# Properties predicted by machine learning for materials that may not exist (not calculations)

ML-r²SCAN run on V2NiH6 (No. 139) finished: G = 53 GPa
ML-r²SCAN+rVV10 run on ZnAl5Te8 (No. 111), Al and Zn on each other's sites, charge: 0 finished: energy cost of swapping two nearby atoms = -0.14 eV
ML-r²SCAN run on Dy2ZnSb4 (No. 115) finished: ΔH_f = -0.78 eV atom⁻¹
ML-r²SCAN+rVV10 with HSE06 band edges run on Y2C(10-14) (R-3m)/V2O5(001) (P2_1/m) contact (remark: this method failed a lab check) finished: n-type barrier height = 0.32 eV
ML-r²SCAN+rVV10 run on a-Ge–As–Te (30 at.% Ge, 35 at.% As and 35 at.% Te) (remark: a learned potential made the glass) finished: Young's modulus = 27.8 GPa
ML-HSE06 with spin–orbit coupling run on GaAs0.375Sb0.625/In0.5Al0.5As on In0.1875Al0.8125P(001) (remark: this method failed a lab check) finished: band offset VBM(GaAs0.375Sb0.625) − VBM(In0.5Al0.5As) = 0.96 eV
ML-r²SCAN+rVV10 with HSE06 band edges run on InP (No. 186), carbon replacing phosphorus (remark: further charges may be stable) finished: acceptor level (0/-) above E_v = 0.04 eV
ML-r²SCAN with HSE06 band edges run on MgGeAsP (No. 9), missing germanium atom (remark: further charges may be stable) finished: donor level (+/0) above E_v = 0.34 eV
ML-r²SCAN run on CoIrAl2 (No. 225) finished: B_0 = 204 GPa
ML-r²SCAN run on Ba2TiIrO6 (No. 8) finished: plasma energy ħω_p = 1.26 eV
ML-r²SCAN+rVV10 run on a-Ge–As–Te–Se (15 at.% Ge, 14 at.% As, 38 at.% Te and 33 at.% Se) (remark: a learned potential made the glass) finished: ΔE_form = -0.02 eV atom⁻¹
ML-HSE run on Ba3Ni2F12 (No. 230) finished: predicted band-gap energy = 3.20 eV
ML-r²SCAN run on Ba2Pt4AuIn3 (No. 115) finished: ΔH_f = -0.73 eV atom⁻¹
ML-r²SCAN run on Ta3Nb4C7 (No. 176) finished: ΔH_f = -0.62 eV atom⁻¹
ML-r²SCAN+rVV10 with HSE06 band edges run on TiSi2(001) (Cmcm)/NaInS2(10-14) (R-3m) contact (remark: this method failed a lab check) finished: n-type barrier height = 0.53 eV
ML-r²SCAN with HSE06 band edges run on Ga3AlO6 (R-3), Si on Ga's site (remark: further charges may be stable) finished: donor level (+/0) above E_v = 5.30 eV